# Neural-network predictions for real and hypothetical materials (not simulated directly)

We ran ML-RPBE on a (130)-oriented surface of Hg4BeSe5 (space group I-4) and found that its DFT-RPBE adsorption energy E_ads of Cl is 0.2 eV. When a (001)-oriented surface of AgAu3 (space group Pmma) is calculated with ML-RPBE, the E_ads of COOH (RPBE) is 0.2 eV.